# Surrogate-model predictions for real and hypothetical materials (not calculations)

compound & symmetry & case & functional & result \\
\hline
BaSi$_{2}$O$_{2}$(OH)$_{2}$ & P2$_{1}$/m & (001) facet & ML-r2SCAN+rVV10 & E$_{vac}$ − E$_{VBM}$ 5.97 eV \\
EuGaMo$_{3}$I$_{2}$ & P6$_{3}$/mmc & - & ML-rev-vdW-DF2 & E$_{f}$ -0.44 eV per atom \\